A fitted model's guesses for known or invented materials (not first-principles results).

With ML-r²SCAN with HSE06's shift, we obtain for amorphous Zr59C41 oxynitride with 30% N (remark: a learned potential made the glass; this method failed a lab check) a predicted optical band gap (Tauc) of 3.57 eV.
Calculations on an amorphous SiO2–HfO2 dielectric stack incorporating a layer of V–Cs–O with cation fractions of 75% V and 25% Cs with ML-r2SCAN meta-GGA (remark: a learned potential made the glass; this method failed a lab check; the HfO2 is largely crystalline) yield a threshold voltage shift ΔVth of -0.878 V.